{"formula": "ZnPt₂Ni", "sg": "P4/mmm", "xc": "ML-r2SCAN", "product of resistivity and electron mean free path along the most favourable axis [×10⁻¹⁶ Ω m²]": 9.0}
{"formula": "Cu₂CaSr₆Ba₃", "sg": "P-62m", "xc": "ML-r2SCAN", "product of resistivity and electron mean free path along the most favourable axis [×10⁻¹⁶ Ω m²]": 49.5}
{"formula": "Sn₂Cu₂Rh₂La", "sg": "Pmmm", "xc": "ML-r2SCAN", "product of resistivity and electron mean free path along the most favourable axis [×10⁻¹⁶ Ω m²]": 10.9}
{"formula": "Sn₅Sr₆", "sg": "Immm", "xc": "ML-r2SCAN", "product of resistivity and electron mean free path along the most favourable axis [×10⁻¹⁶ Ω m²]": 38.9}
{"formula": "Ga₄SnY", "sg": "Pmma", "xc": "ML-r2SCAN", "product of resistivity and electron mean free path along the most favourable axis [×10⁻¹⁶ Ω m²]": 12.9}
{"formula": "WNbSr₂O₅N", "sg": "I-4", "xc": "ML-r2SCAN", "product of resistivity and electron mean free path along the most favourable axis [×10⁻¹⁶ Ω m²]": 17.7}
{"formula": "TaZr₂C₃", "sg": "Immm", "xc": "ML-r2SCAN", "product of resistivity and electron mean free path along the most favourable axis [×10⁻¹⁶ Ω m²]": 11.5}
{"formula": "Zn₆Au₆Ba", "sg": "Immm", "xc": "ML-r2SCAN", "product of resistivity and electron mean free path along the most favourable axis [×10⁻¹⁶ Ω m²]": 13.1}
{"formula": "CuRh₂Pt₃", "sg": "Fddd", "xc": "ML-r2SCAN", "product of resistivity and electron mean free path along the most favourable axis [×10⁻¹⁶ Ω m²]": 8.6}
{"formula": "MoNb₁₂In₃", "sg": "P4/mmm", "xc": "ML-r2SCAN", "product of resistivity and electron mean free path along the most favourable axis [×10⁻¹⁶ Ω m²]": 12.6}
{"formula": "BaCa7Y6S16", "sg": "C2/m", "xc": "ML-r2SCAN+rVV10", "product of resistivity and electron mean free path along the most favourable axis [×10⁻¹⁶ Ω m²]": 33.9}
{"formula": "WMnCoNi", "sg": "Amm2", "xc": "ML-r2SCAN", "product of resistivity and electron mean free path along the most favourable axis [×10⁻¹⁶ Ω m²]": 14.2}